## rhombohedral AlBS3 in R32, rhombohedral
ML-r²SCAN+rVV10 results
predicted bandgap energy: 2.30 eV

## monoclinic Y2ScInO6 in P21/c, monoclinic
ML-HSE results
optical permittivity ε_opt: 4.01

## gold (111)/1L germanium monosulfide
ML-r²SCAN+rVV10 with HSE06 band edges results
remark: this method failed a lab check
Schottky barrier height for electrons: 1.27 eV

## LiPd2Au in P4/mmm
ML-r²SCAN results
modulus of rigidity (G): 39.2 GPa

## triclinic MgGa2HfN4 in P-1, triclinic
ML-HSE results
predicted bandgap energy: 3.11 eV

## trigonal AcH2I in P-3m1, trigonal, Se_I defect
an ML model of the study of a defect (r²SCAN+rVV10, against HSE06's band edges) results
remark: further charges may be stable
defect formation energy at mid-gap under the most favorable growth conditions: 2.68 eV

## tetragonal Ti3Pt2La in P4/mmm, tetragonal
ML-r²SCAN results
modulus of rigidity (G): 48.2 GPa

## Zr2CuGa3 in Cm, (010) surface
ML-r²SCAN results
surface energy σ: 1.76 J/m^2

## monolayer PtSe2 on Pd(100)
ML-r²SCAN+rVV10 results
unrelaxed work of separation W_sep: 1.79 J/m^2

## orthorhombic NaBaP3O9 in P212121, orthorhombic
ML-r²SCAN results
predicted bandgap energy: 6.27 eV

## orthorhombic Ag2Zr(SeO3)2F2 in Cmce, orthorhombic, Cl_O defect
ML-r²SCAN with HSE06 band edges results
remark: further charges may be stable
transition level ε(0/+) measured from the VBM: 1.47 eV

## melt-quenched amorphous gallium aluminum yttrium oxynitride (Ga0.5Al0.28Y0.22O1.206N0.196)
an ML model of a learned potential results
specific mass: 4.21 g/cm³